Estimates, from a fitted model

# ML-estimated highest phonon frequency [cm⁻¹]; ML-estimated Debye temperature [K]; ML-estimated hardness [GPa]; ML-estimated formation enthalpy [eV/atom]; ML-estimated atomic volume [Å³]
CrIO: 590 240 4.61 -1.49 20.4
Si₃WN₅I: 1100 431 14.0 -0.90 14.12
Mg₄S₃ (space group I4₁/amd): 370 461 2.18 -1.46 19.68
BaBe0.97Co0.03SiO4: 1100 481 7.9 -3.27 12.96
CoH₄Pb₂(BrO₂)₂: 2700 206 1.63 -1.09 15.28
Zr(WS₄)₂: 540 210 2.39 -0.76 25.7
Sr₂HfO₄: 680 439 7.0 -3.54 14.94
Tl₃Sb₂Br₉: 190 120 0.433 -0.77 33.9
Bi₃Fe₅O₁₂ (BIG): 810 356 5.4 -1.53 13.55
PrSi₂N₂: 790 494 11.7 -1.02 14.60
NbAsO₅ (niobyl arsenate): 990 444 6.9 -2.15 12.92
Li₅Ge₃: 430 388 3.08 -0.33 16.06
SrAuC2: 1900 241 3.69 -0.06 20.1
GdVZn₂SiO₈: 1000 409 6.5 -2.72 12.54
PrBaB₅O₁₀ (space group P2₁/c): 1500 452 7.8 -3.03 11.42
HgSb₂Te₃Se: 170 156 0.63 -0.17 30.2